Q: What does ML-r2SCAN+rVV10 give for a TiSi2(010) (Cmcm)/AlInP2(001) [zincblende (100)] stack, fit 2?
A: The shortest interfacial contact distance is 2.51 Å.